Estimated by a model fitted to DFT

Formula	Symmetry	System	Method	Result
tetragonal SrTiO3	I4/mcm	Ba_Ti substitution next to Cu replacing a Ti atom	ML-estimated HSE06	binding energy (positive if they attract) (Ba_Ti(0) + Cu_Ti(-2) → Ba_Ti–Cu_Ti(-2)) 0.68 eV
anatase (TiO2)	-	Sb-on-Ti substitution paired with one K atom in an interstitial position at nearest-neighbour distance	estimated HSE06	binding energy (attraction positive) for Sb_Ti(+1) + K_i(+1) → Sb_Ti–K_i(+2) -0.1 eV
monoclinic HfO2	-	Na on Hf's site next to interstitial N	estimated HSE06	binding energy of the complex formed via Na_Hf(-3) + N_i(+2) → Na_Hf–N_i(-1) 2.66 eV
bixbyite In2O3	Ia-3	Ca on In's site next to Si on In's site	surrogate HSE06	fixed-charge binding energy for Ca_In(-1) + Si_In(+1) → Ca_In–Si_In(0) 0.67 eV
Ge-I	-	complex of the vanadium interstitial and substitutional Sn	estimated HSE	binding energy (positive if they attract) (Fermi level at mid-gap) 0.12 eV
4H-SiC	-	gold at a silicon site next to tellurium on the silicon site	ML-predicted HSE06	neutral-state association energy 3.71 eV
alpha-Al2O3	R-3c	Y occupying one Al site next to an extra N atom between lattice sites	ML-predicted HSE06	binding energy of the +3 complex 0.3 eV
β-Ga2O3	-	Ti substituting for Ga next to a H atom at an interstitial site	ML-predicted HSE06	binding energy (positive if they attract) (Fermi level at the conduction band's bottom) 0.02 eV
cubic BAs	F-43m	nearest-neighbour configuration of a single Li atom replacing B and an extra As atom between lattice sites	ML-estimated HSE06	binding energy (attraction positive) for Li_B(-1) + As_i(+1) → Li_B–As_i(0) 1.64 eV
HfZrO4	Pc	Fe at a Hf site next to interstitial O, an ordered alloy	estimated HSE06	pair binding energy (Fe_Hf(-1) + O_i(0) → Fe_Hf–O_i(-1)) 0.32 eV
wurtzite ZnO	-	Mo_Zn substitutional defect and B occupying one Zn site on neighbouring sites	ML-HSE06	equilibrium binding energy at the valence band's top -0.93 eV
wurtzite GaN	-	nearest-neighbor pair of a N vacancy and a F_N substitution	ML-HSE06	binding energy (positive if they attract) (between neutral defects) 0.84 eV
hexagonal GeO2	-	Te on O's site next to a vacancy of O	ML-HSE06	equilibrium binding energy at the conduction band's bottom 0.94 eV
rhombohedral LaAlO3	R-3c	Hf substituting for Al next to W in place of one La atom	ML-predicted HSE06	complex binding energy with E_F at the valence band's top -0.09 eV
bixbyite Y2O3	-	substitutional C on the O site adjacent to Li at a site normally held by Y	ML-predicted HSE06	energy gain upon C_O(+1) + Li_Y(-2) → C_O–Li_Y(-1) 1.69 eV
bulk 2H-MoS2	-	Ge_Mo-V_Mo pair	surrogate HSE06	neutral complex dissociation energy 0.82 eV
zinc-blende GaAs	-	complex of a single C atom replacing Ga and substitutional Mg on the Ga site at nearest-neighbour separation	ML-HSE06	binding energy (positive if they attract) (Fermi level at the conduction band's bottom) 0.39 eV
zinc-blende GaSb	-	P on the Ga sublattice and Ca on the Ga sublattice on neighbouring sites	estimated HSE06	defect-pair binding energy for Ca_Ga(-1) + P_Ga(+2) → Ca_Ga–P_Ga(+1) 0.63 eV
zinc-blende SiGe	-	S atom occupying a Si site next to a F_i interstitial, an ordered alloy	ML-predicted HSE06	binding energy of the +1 complex 0.98 eV
crystalline InGaZnO4, with Ga and Zn ordered in rows	-	Ga_Zn-Hf_Ga pair	ML-HSE06	neutral-state association energy -0.28 eV
wurtzite AlN	P63mc	nearest-neighbour configuration of a vacant Al site and the Al vacancy	ML-HSE06	binding energy (positive if they attract) (Fermi level at the conduction band's bottom) -2.89 eV
sphalerite ZnSe	-	nearest-neighbour configuration of the O interstitial and one Sr atom in place of a host Zn atom	ML-HSE06	binding energy for Sr_Zn(0) + O_i(0) → Sr_Zn–O_i(0) 0.3 eV
quartz (SiO2)	P3221	complex of an empty O lattice site and Li substituting for Si at nearest-neighbour separation	surrogate HSE06	energy released by the reaction Li_Si(-1) + v_O(+2) → Li_Si–v_O(+1) 5 eV
C	Fd-3m	Be on C's site next to interstitial N	ML-HSE06	neutral binding energy 4.82 eV